Surrogate-model predictions

crystal & method & remark & ideal work of separation (W_sep) [J/m^2] \\
\hline
I-42m V3S(110) on Pm-3m ScF3(110) & estimated r²SCAN+rVV10 & this method failed a lab check: work of separation & 0.8 \\
film of Mo5Ge3 (110) on YB4 (001) & estimated r²SCAN+rVV10 & - & 3.5 \\
Fm-3m Ag(111) on Pm-3m TbHg(110) & estimated r²SCAN+rVV10 & - & 2 \\
film of TiS3 (001) on CaWO4 (001) & estimated r²SCAN+rVV10 & - & 0.2 \\
C2/m NbSb2(10-1) on Fm-3m LaBi(100) & estimated r²SCAN+rVV10 & - & 0.8 \\
R-3m Y2C(0001) on Fm-3m K2S(111) & estimated r²SCAN+rVV10 & this method failed a lab check: work of separation & 0.2 \\
film of AlTi4N3 (0001) on Te2O5 (001) & estimated r²SCAN+rVV10 & this method failed a lab check: work of separation & 4 \\
film of BaO2 (001) on Ho2O2Se (0001) & estimated r²SCAN+rVV10 & - & 0.6 \\
film of YbIn (110) on Co2MnAl (100) & estimated r²SCAN+rVV10 & - & 2.9 \\
film of MoSi2 (001) on Ba3SiO5 (001) & estimated r²SCAN+rVV10 & this method failed a lab check: work of separation & 1.5 \\
film of YCuS2 (001) on ThO2 (111) & estimated r²SCAN+rVV10 & - & 0.6 \\
P63/mmc CuS(0001) on Pnma PbCl2(001) & estimated r²SCAN+rVV10 & this method failed a lab check: work of separation & 0.4 \\
P63/mmc Mg(0001) on Pm-3m NdZn(111) & estimated r²SCAN+rVV10 & - & 1.7 \\
P-421c Pd4Se(001) on P-43m Cu3VS4(100) & estimated r²SCAN+rVV10 & this method failed a lab check: work of separation & 1.9 \\
film of HfB2 (10-11) on CoPt (001) & estimated r²SCAN+rVV10 & - & 4.3 \\
film of CrSb (0001) on Ni3Ge (111) & estimated r²SCAN+rVV10 & - & 2.4 \\